Crystal  Functional  Valence band offset of BAs with respect to PdS [eV]
F-43m BAs(110) on P42/m PdS(101)  ML-r²SCAN+rVV10 with HSE06 band edges  0.48